Machine-learning estimates, not calculations

formula, symmetry, case, method, remark, result
rock salt MgO, -, Zn–Cl complex (Zn_Mg–Cl_O), ML-HSE06, shallow levels aren't counted, transition level ε(+2/+1) measured from the VBM 0.4 eV
hafnium zirconium oxide (HfZrO4), "Pc, No. 7", "Te–Al complex (Te_O–Al_Zr), an ordered alloy", surrogate HSE06, -, "E_bind (Al_Zr[-1] + Te_O[+4] -> (Al_Zr-Te_O)[+3], positive = bound) 2.94 eV"
monoclinic ZrO2, P21/c, Fe on Zr's site next to interstitial F, ML-estimated HSE06, shallow levels aren't counted, transition level ε(0/-1) measured from the VBM 1.29 eV
α-GaN, -, Co–Lu complex (Co_i–Lu_Ga), estimated HSE06, shallow levels aren't counted, transition level ε(+3/+2) measured from the VBM 0.12 eV
4H-SiC, "P63mc, No. 186", "interstitial Ca (Ca_i) diffusion, charge state +2", ML-estimated r2SCAN, -, migration barrier 2.31 eV
ordered zinc blende GaInAs2, "P-4m2, No. 115", "interstitial Lu (Lu_i) diffusion, charge state +1", ML-predicted r2SCAN, -, migration barrier 1.11 eV
bixbyite In2O3, -, Li–vacancy complex (Li_i–V_O), estimated HSE06, -, "E_bind (V_O[+1] + Li_i[+1] -> (V_O-Li_i)[+2], positive = bound) -0.36 eV"
beta-Si3N4, P63/m, Mg on Si's site next to interstitial Li, ML-estimated HSE06, -, "E_bind (Mg_Si[0] + Li_i[+1] -> (Mg_Si-Li_i)[+1], positive = bound) 0.54 eV"
ZrSiO4, I41/amd, Al on Si's site next to Cl on O's site, ML-estimated HSE06, shallow levels aren't counted, transition level ε(+1/0) measured down from the CBM 5.83 eV
sphalerite-type CdTe, -, Se–Ga complex (Se_Te–Ga_Cd), ML-HSE06, -, "E_bind (neutral defects, positive = bound) 0.02 eV"
zinc-blende ZnSe, -, B on Zn's site next to S on Se's site, surrogate HSE06, -, "E_bind (neutral defects, positive = bound) 0.09 eV"
AlAs, F-43m, "S migration by the interstitial mechanism, zinc-blende, charge +1", surrogate HSE06, -, migration barrier 1.32 eV
polar orthorhombic HfO2, "Pca21, No. 29", P–Nb complex (P_Hf–Nb_Hf), ML-estimated HSE06, -, "E_bind (Nb_Hf[-1] + P_Hf[-3] -> (Nb_Hf-P_Hf)[-4], positive = bound) 0.07 eV"
zinc blende BAs, "F-43m, No. 216", "diffusion of the Ni_B-V_B complex, charge state 0", ML-estimated r2SCAN, -, migration barrier 3.47 eV
quartz (SiO2), "P3221, No. 154", K–H complex (K_i–H_i), ML-predicted HSE06, shallow levels aren't counted, transition level ε(0/-2) measured from the VBM 7.69 eV
diamond-cubic C, "Fd-3m, No. 227", "interstitial Sc (Sc_i) diffusion, charge state +1", estimated HSE06, -, migration barrier 2.23 eV
rutile SnO2, "P42/mnm, No. 136", H–Si complex (H_i–Si_Sn), surrogate HSE06, shallow levels aren't counted, transition level ε(+2/+1) measured from the VBM 0.01 eV
zinc blende GaAs, -, Ta–N complex (Ta_Ga–N_As), ML-HSE06, -, "E_bind (N_As[0] + Ta_Ga[+2] -> (N_As-Ta_Ga)[+2], positive = bound) -0.07 eV"
tetragonal SnO, "P4/nmm, No. 129", "interstitial Hf (Hf_i) diffusion, charge state +1", surrogate HSE06, -, migration barrier 1.36 eV
cubic Y2O3, -, Fe–W complex (Fe_i–W_Y), ML-estimated HSE06, -, "E_bind (W_Y[-2] + Fe_i[0] -> (W_Y-Fe_i)[-2], positive = bound) 1.14 eV"
ZB InP, -, vacancy–B complex (V_P–B_In), estimated HSE06, shallow levels aren't counted, transition level ε(+3/+1) measured from the VBM 0.37 eV
theta-Al2O3, -, C–As complex (C_O–As_Al), ML-predicted HSE06, shallow levels aren't counted, transition level ε(+6/+4) measured from the VBM 0.56 eV
zircon-type HfSiO4, "I41/amd, No. 141", "interstitial Ag (Ag_i) diffusion, charge state +2", ML-predicted r2SCAN, -, migration barrier 0.31 eV
orthorhombic YF3, "Pnma, No. 62", "interstitial As (As_i) diffusion, charge state +1", ML-estimated HSE06, -, migration barrier 0.85 eV